Surrogate-model predictions for known or invented materials (not first-principles results):

Q: What does ML-r2SCAN+rVV10 give for (P2O5)0.85(La2O3)0.15 glass (remark: a learned potential made the glass)?
A: The Young's modulus E is 52.4 GPa.

Task: estimate the ML-r2SCAN+rVV10 result for TlPF6 (C2/c).
Answer: predicted E_g 6.30 eV

Q: What does ML-r2SCAN give for Sr2Ca(BO3)2 (C2/m, no. 12)?
A: The shear modulus is 43.6 GPa.

Task: estimate the ML-r2SCAN result for amorphous SiO2/HfO2 with an oxide layer of 75% Ac and 25% Y (remark: a learned potential made the glass; this method failed a lab check; the HfO2 is largely crystalline).
Answer: ΔV_th -0.562 V

Task: estimate the ML-r2SCAN result for a neutral O vacancy in Bi2Cu2O5 (Iba2, no. 45) (O-rich chemical potentials).
Answer: defect formation enthalpy ΔH_f 2.05 eV

Q: What does ML-HSE06 with spin–orbit coupling give for the In0.375Al0.625As/In0.75Al0.25As0.75Sb0.25 heterojunction on GaSb(110) (remark: this method failed a lab check)?
A: The band offset VBM(In0.375Al0.625As) − VBM(In0.75Al0.25As0.75Sb0.25) is -0.24 eV.

Q: What does ML-r2SCAN+rVV10 give for the Pt2Si(112)–Zn(0001) interface (remark: this method failed a lab check)?
A: The work of separation is 2.08 J/m2.

Q: What does ML-r2SCAN give for Lu2HfSc5N5 (P-1)?
A: The plasma frequency ω_p is 2.67 eV.